Learned estimates of DFT results for real and hypothetical materials.

Task: estimate the ML-r2SCAN with HSE06 band edges result for the point defect Cl_O in NaAu(IO₃)₄ in P1 (remark: further charges may be stable).
Answer: acceptor ionization energy (−1/0) 2.94 eV

Q: What does ML-HSE06 hybrid DFT give for the point defect v_Li in ordered LiIn₀.₅Al₀.₅S₂ in I-42m (remark: further charges may be stable)?
A: The acceptor ionization energy (−1/0) is 0.82 eV.

Q: What does ML-r2SCAN+rVV10 with HSE06 band edges give for the point defect Al_Si in Ga₂SiTe in I-42d (remark: further charges may be stable)?
A: The acceptor ionization energy (−1/0) is 0.00 eV.

Q: What does ML-HSE06 hybrid DFT give for N on S's site in CuMg2GaS4 in I-42m (remark: further charges may be stable)?
A: The acceptor ionization energy (−1/0) is 1.03 eV.

Task: estimate the ML-HSE06 hybrid DFT result for the point defect Hᵢ in Cu₂CdGeSe₃S in Cm (remark: further charges may be stable).
Answer: acceptor ionization energy (−1/0) 1.09 eV

Q: What does ML-HSE06 hybrid DFT give for the point defect Pd_C in ordered Te₀.₅S₀.₅C in P-42m (remark: further charges may be stable)?
A: The acceptor ionization energy (−1/0) is 0.97 eV.

Task: estimate the ML-r2SCAN with HSE06 band edges result for the point defect v_Li in LiBa₂Si₃O₈(OH) in P-1 (remark: further charges may be stable).
Answer: acceptor ionization energy (−1/0) 1.81 eV

Task: estimate the ML-HSE06 hybrid DFT result for the point defect Sb_Se in CsScTeSe in P2₁/m (remark: further charges may be stable).
Answer: acceptor ionization energy (−1/0) 0.48 eV